{"compound": "a-AlMg (atomic ratio Al:Mg = 52:48)", "method": "ML-r²SCAN", "remark": "a learned potential made the glass", "volumetric mass density [g cm⁻³]": 2.53}
{"compound": "CeS2Br2", "space_group": "C2/m", "method": "ML-r2SCAN+rVV10", "average electron effective mass [mₑ]": 48}